Approximate values: calculated results with some random noise added.

Property: E_c(WTeSe) - E_c(WSi2N4); system: monolayer WTeSe stacked on monolayer WSi2N4; approximate r²SCAN+rVV10 with HSE06 band edges value: about -0.7 eV.
In approximate HSE06, the partition energy in AlAs relative to GaAs associated with In replacing Al or Ga at the interface of AlAs grown on GaAs(001) (1.56×10¹⁴/cm²) is 0.0 eV.
If you need the three-dimensional migration energy for interstitial vanadium diffusion in bixbyite indium oxide (q=+3, unpaired electrons: 2), approximate r²SCAN gives 1.5 eV.
Approximate r²SCAN puts the upper limit on E_mig for 3D diffusion for Cl_i migration in wurtzite aluminum nitride (q=-1) (remark: r2SCAN's barrier changed by +0.32 eV from the smaller supercell to the larger, so it may not be converged in the cell's size) at 2.44 eV.
According to approximate r²SCAN, the energy on the substitutional site in the first atomic layer of Si relative to the main interface site for Sn_Ge or Sn_Si at the Si0.5Ge0.5/Si(110) interface (1.19×10¹⁴/cm²) (remark: the alloy is an ordered stand-in) equals about 0.02 eV.
